Neural-network predictions for materials that may not exist

| crystal | space group | system | theory | valence band maximum below the vacuum level [eV] |
|---|---|---|---|---|
| (40-1) Pb2Sn4O9F2 surface | C2/m, no. 12 | from the bulk band edges | ML-HSE06 | 7.22 |
| (110) Zn5Sn2Si3N10 surface | I-4, no. 82 | from the bulk band edges | ML-HSE06 | 6.59 |
| (100) ScZn6B2P3N12 surface | I-4, no. 82 | from the bulk band edges | ML-HSE06 | 6.35 |
| (110) Y2Ge2O7 surface | Fd-3m, no. 227 | from the bulk band edges | ML-HSE06 | 7.10 |
| (100) Sr6Bi2PN surface | Fm-3m, no. 225 | from the bulk band edges | ML-HSE06 | 2.89 |
| (10-11) Tl2Ge(SeO4)2 surface | R-3m, no. 166 | from the bulk band edges | ML-r2SCAN+rVV10 | 6.53 |
| (100) Mg30CoTiO32 surface | P4/mmm, no. 123 | from the bulk band edges | ML-r2SCAN+U | 2.72 |
| (151) Li2FeCl4 surface | Cmmm, no. 65 | from the bulk band edges | ML-r2SCAN+U | 6.29 |
| (001) BaSc4O7 surface | C2/c, no. 15 | from the bulk band edges | ML-HSE06 | 6.28 |
| (001) Ca3YB3P2O14 surface | P-1, no. 2 | from the bulk band edges | ML-HSE06 | 7.94 |
| (100) Sr3AlSb3 surface | Cmce, no. 64 | from the bulk band edges | ML-r2SCAN+rVV10 | 3.82 |
| (10-14) LiSr3TaO6 surface | R-3c, no. 167 | from the bulk band edges | ML-r2SCAN | 4.04 |
| (101) Ga4Cu2Te3As2Se surface | I2_12_12_1, no. 24 | from the bulk band edges | ML-HSE06 | 5.23 |
| (130) Rb2CaS2 surface | Ibam, no. 72 | from the bulk band edges | ML-HSE06 | 3.98 |
| (001) AsOF surface | Pnma, no. 62 | from the bulk band edges | ML-r2SCAN+rVV10 | 6.58 |
| (10-1) Ni5O6 surface | C2/m, no. 12 | from the bulk band edges | ML-r2SCAN | 5.22 |